These calculated values have been blurred a little, so none is exact.

[approximate HSE06 (Ansatz, on a learned potential's structure, mesh ang: 24)] The segregation energy per defect for a Σ3(112) grain boundary in W with P for its roomy atom is about -1.1 eV.
In this work, the hole barrier from the lower sheet into the upper for the 2D heterostructure arsenene/SnSe2 (remark: this method failed a lab check: barrier for holes) at the approximate r2SCAN+rVV10 with HSE06 band edges level is -0.6 eV.
In this work, the activation energy of diffusion for Pd migration by the vacancy mechanism in Mo (Im-3m, bcc, on Mo's site, paired with a vacancy of Mo) at the approximate r2SCAN level is about 3.7 eV.
Note that the approximate HSE06 transition level below conduction band (+3/+2) for a pair made of a Zn atom occupying an Al lattice site and a N atom occupying an O lattice site (Zn_{Al}–N_{O}) in sapphire (aluminum oxide) (remark: the host may rearrange around N_O–Zn_Al(+3)) is about 7.49 eV.
The approximate r2SCAN+rVV10 with HSE06 band edges value of the conduction offset (film less substrate) for a Nd2O3(0001)/Ag2SiS3(10-1) stack (remark: 4f levels left out) is about 1.86 eV.
Property: segregation energy (from the interior of Si0.75Ge0.25); system: interstitial chlorine at the interface of Si0.75Ge0.25 grown on (001)-oriented silicon (1.69×10¹⁴ per cm²) (remark: the alloy is an ordered stand-in); approximate r2SCAN value: about 0.01 eV.
Our approximate HSE06 estimate of the binding energy (positive if they attract) (between neutral defects) for a pair made of a S atom occupying a N lattice site and a Ge atom occupying an Al lattice site (S_{N}–Ge_{Al}) in wurtzite aluminum nitride (P63mc) is about 1.77 eV.
In approximate r2SCAN, the partition energy (inside Si0.75Ge0.25 less inside Si) associated with Zn in place of Ge or Si at the interface of Si0.75Ge0.25 on Si(001) (1.69×10¹⁴ per cm²) (remark: the alloy is an ordered stand-in) is about -0.30 eV.
The segregation energy from the bulk that approximate r2SCAN (Ansatz, unrelaxed) assigns to carbon in place of germanium at site 11, coordinated to 6 Ti and 2 Si, inside the amorphous Ti0.50(Si,Ge)0.50 layer contacting the Si0.5Ge0.5 substrate (sample 10) is -0.15 eV.
Approximate HSE06 puts the energy relative to the main interface site (in place of Ga, in the second atomic layer of In0.5Ga0.5As) for Zn incorporated on Ga or In sites at the In0.5Ga0.5As/InP(001) heterojunction interface (1.43×10¹⁴ per cm²) at 0.0 eV.
For v_{Y}-mediated Mg_{Y} diffusion in yttria (Y2O3) (Ia-3, bixbyite, q=-4) (remark: The guest and the vacancy have formal charges of one sign, so they may repel, and be kept together only by the definition), the approximate HSE06 migration barrier (in all three dimensions) is 2.17 eV.
The segregation energy (from the interior of Ge) obtained with approximate r2SCAN for Be in place of Ge or Si at the interface of Ge on Si(001) (1.69×10¹⁴ per cm²) is 0.30 eV.
Evaluating the segregation energy (from the interior of In0.5Ga0.5P) for Sc in place of Ga or In at the interface of In0.5Ga0.5P on GaAs(001) (1.56×10¹⁴ per cm²) with approximate r2SCAN gives about 0.05 eV.
If you need the binding energy (positive if they attract) (F_O(+1) + Sc_Hf(0) → F_O–Sc_Hf(+1)) for F on O's site next to Sc on Hf's site in HfZrO4 (Pc, an ordered alloy), approximate HSE06 gives about 0.29 eV.
With approximate HSE06, the binding energy (positive if they attract) (Fermi level at the valence band's top) for a pair made of a missing Zn atom and a Hf atom occupying an In lattice site (v_{Zn}–Hf_{In}) in IGZO (InGaZnO4) (P2/m, an ordered alloy) (remark: the host may rearrange around Hf_In–v_Zn(+2); a lower state of Hf_In–v_Zn(+2) may be missing; the host may rearrange around v_Zn(+1); a lower state of v_Zn(+1) may be missing) is -0.51 eV.
For a pair made of a Ti atom occupying a Hf lattice site and a Sr atom occupying a Hf lattice site (Ti_{Hf}–Sr_{Hf}) in o-hafnia (Pca21), approximate r2SCAN gives the metastable transition level above valence band (-1/-2) as 0.9 eV.
For a BaTiF6(11-20)/NaBr(110) stack, the valence offset (film less substrate) expected from approximate r2SCAN+rVV10 with HSE06 band edges is about -3.98 eV.
Estimated binding energy (positive if they attract) (Fermi level at the conduction band's bottom) for a pair made of a Mg atom occupying an In lattice site and a Mg atom occupying an In lattice site (Mg_{In}–Mg_{In}) in zinc-blende indium phosphide (approximate HSE06): about -0.2 eV.
